# A fitted model's guesses for known or invented materials

| Compound | Symmetry | Case | Functional | Remark | Result |
|---|---|---|---|---|---|
| LaRh₃–GaSb(100) interface | - | - | ML-DFT (r2SCAN) | - | interfacial energy σ -0.47 J m-2 |
| Ra₈Cu₂AsPS₆ | P3̄m1 | Ga_S, in the growth that favours it most | ML-r2SCAN with HSE06 band edges | further charges may be stable | formation energy ΔE_f with the Fermi level at the center of the bandgap 2.45 eV |
| Cd₃Rh/HfO₂ stack | - | - | ML-DFT (r2SCAN) | a learned potential made the glass; this method failed a lab check | Φ_m,eff 3.84 eV |
| non-crystalline Hf₁₇.₅Al₉.₉La₉.₁O₆₃.₅ | - | - | ML-r2SCAN+rVV10 | a learned potential made the glass | modulus of elasticity 122 GPa |
| monolayer PbI2 on CuZn(110) | - | - | ML-r2SCAN+rVV10 with HSE06 band edges | this method failed a lab check | barrier height Φ_Bn 0.25 eV |
| amorphous La0.6Ta0.4O1.9 on InSb | - | - | ML-r2SCAN with hybrid band edges | a learned potential made the glass; this method failed a lab check | electron barrier height 3.16 eV |
| Na₂PdO₂ | Immm | (013) facet, from the bulk band edges | ML-DFT (r2SCAN) | - | E_vac − E_VBM 3.65 eV |
| amorphous Ge13Sb13Se50Te24 | - | - | ML-r2SCAN+rVV10 | a learned potential made the glass | density 4.91 g/cm³ |
| YIr₄B₂ | Pnma | (210) facet | ML-DFT (r2SCAN) | - | WF 4.56 eV |
| Ca₂GeSe₄ | Pnma | Li_Ca | ML-r2SCAN with HSE06 band edges | further charges may be stable | acceptor ionization energy (0/-1) 0.73 eV |
| ZnIr₅ | P6/mmm | (101̄0) facet | an ML model of the study of adsorption in HSE06+D4 (starting from r2SCAN's structures) | - | hydrogen adsorption energy E_ads at the HSE06-D4 level -0.83 eV |
| Ni(001) deposited on rock salt-structured NaF(001) | - | - | ML-r2SCAN+rVV10 with HSE06 band edges | - | barrier height Φ_Bn 3.70 eV |
| ZnIn₂Te₄(100)/tetragonal GeO₂(100) interface | - | - | ML-r2SCAN+rVV10 | this method failed a lab check | ideal work of separation 0.22 J m-2 |
| Pd₂B(101) on NaI(100), coincidence cell 2 | - | - | ML-r2SCAN+rVV10 with HSE06 band edges | this method failed a lab check | barrier height Φ_Bn 2.19 eV |
| non-crystalline GeSiSe (atomic ratio Ge:Si:Se = 50:19:31) | - | - | ML-r2SCAN+rVV10 | a learned potential made the glass | modulus of elasticity 57 GPa |
| LaDy2LuO6 | C2/c | - | ML-hybrid DFT (HSE06) | 4f levels left out | estimated energy gap 5.40 eV |